Estimates, from a fitted model

Columns: ML-estimated fundamental band gap [eV]; ML-estimated formation enthalpy [eV per atom]; ML-estimated Debye temperature [K]; ML-estimated thermal conductivity [W/(m K)]; ML-estimated melting point [kelvin]
CdB6 is 1.8 -0.04 784 16.3 1836
Ce₃WO₇ is 2.0 -3.4 368 1.91 2226
LiBaPS₄ is 3.8 -1.4 248 1.42 1186
BaHgGeS₄ is 3.1 -1.0 200 0.74 1202
InGaZn₁.₉₅Pb₀.₀₅O₅ is 3.2 -2.0 433 10.9 1922
KCuHfTe₃ is 0.52 -0.9 157 0.79 1241
Cc Ga₁.₈₄In₀.₁₆S₃ is 3.0 -1.0 298 1.90 1335
AuLiSe₄ is 1.1 -0.34 196 1.54 823
Mg₀.₉Mn₀.₁ZnSn₂As₄ is 0.8 -0.28 266 3.39 1028
Co2HgSe0.08C7.92O8 is 3.7 -0.66 250 4.09 798
GeSb is 0.63 -0.02 218 17.5 716
Sn₂SbS₁.₂Se₀.₈I₃ is 1.6 -0.39 144 0.459 680
PbICl (lead chloride iodide) is 3.1 -0.9 121 0.500 685
TbYb₂PS₂O₁₁ is 3.4 -2.8 390 2.89 1506
Fe₂WO₅.₈₈S₀.₁₂ is 1.9 -1.9 456 4.37 1563
IrGaO4 is 0.74 -1.3 509 12.2 1468